Surrogate-model predictions (not simulated directly).

Within an ML model of the study of adsorption in HSE06 (starting from r²SCAN's structures), the LiTlZnO3 (150) surface in C222_1 is found to have an E_ad of H using HSE06 of -1.39 eV.

a-Si0.68P0.17Ca0.15O1.93 was studied in ML-r2SCAN meta-GGA (remark: a learned potential made the glass), where its low-frequency dielectric constant equals 5.07.